Q: What does ML-r2SCAN give for Mg₂ZnNiSb₈ (F222, #22)?
A: The bulk modulus B is 50 GPa.